Q: What does ML-r2SCAN+rVV10 give for CaSrMgAs2 (Cmc2_1) (calculated at 300 K)?
A: The phonon thermal conductivity for a grain size of 100 nm is 2.06 W m-1 K-1.

Q: What does ML-r²SCAN give for Na2Ba2UTe2S4 (P-1) (calculated at 300 K)?
A: The phonon thermal conductivity for a grain size of 100 nm is 0.66 W m-1 K-1.

Task: estimate the ML-r²SCAN result for Ba2HoSbO6 (Fm-3m) (at 300 K).
Answer: phonon thermal conductivity for a grain size of 100 nm 4.00 W m-1 K-1

Q: What does ML-r²SCAN give for YBi2InO6 (P2_1/c) (calculated at 300 K)?
A: The phonon thermal conductivity for a grain size of 100 nm is 2.24 W m-1 K-1.

Q: What does ML-r²SCAN give for ScGeO(AsO4) (C2/c) (calculated at 300 K)?
A: The phonon thermal conductivity for a grain size of 100 nm is 3.51 W m-1 K-1.

Task: estimate the ML-r²SCAN result for Zn2SiSe4 (I-42m) (calculated at 300 K).
Answer: phonon thermal conductivity for a grain size of 100 nm 3.83 W m-1 K-1

Task: estimate the ML-r²SCAN result for La5Ac3O12 (I212121) (at 300 K).
Answer: phonon thermal conductivity for a grain size of 100 nm 2.52 W m-1 K-1

Task: estimate the ML-r2SCAN+rVV10 result for RbSmS2 (R-3m) (calculated at 300 K).
Answer: phonon thermal conductivity for a grain size of 100 nm 2.96 W m-1 K-1

Q: What does ML-r2SCAN+U give for GdV(NO4)2 (C2) (calculated at 300 K)?
A: The phonon thermal conductivity for a grain size of 100 nm is 1.49 W m-1 K-1.

Task: estimate the ML-r²SCAN result for LaTlIrO6 (P-31c) (at 300 K).
Answer: phonon thermal conductivity for a grain size of 100 nm 2.31 W m-1 K-1

Task: estimate the ML-r²SCAN result for Ba5La4TeO14 (P4/mnc) (at 300 K).
Answer: phonon thermal conductivity for a grain size of 100 nm 1.00 W m-1 K-1

Task: estimate the ML-r2SCAN+U result for Ba2FeSbO6 (P2_1/c) (calculated at 300 K).
Answer: phonon thermal conductivity for a grain size of 100 nm 2.72 W m-1 K-1

Q: What does ML-r²SCAN give for ordered Cs0.5Na0.5VO3 (C2/c) (calculated at 300 K)?
A: The phonon thermal conductivity for a grain size of 100 nm is 1.34 W m-1 K-1.

Q: What does ML-r²SCAN give for ZrC (P3m1) (at 300 K)?
A: The phonon thermal conductivity for a grain size of 100 nm is 27.0 W m-1 K-1.

Q: What does ML-r²SCAN give for Ag2Al2TeSe3 (C2) (at 300 K)?
A: The phonon thermal conductivity for a grain size of 100 nm is 0.56 W m-1 K-1.

Task: estimate the ML-r²SCAN result for AgCrSnSe2S2 (P2_1/c) (calculated at 300 K).
Answer: phonon thermal conductivity for a grain size of 100 nm 1.37 W m-1 K-1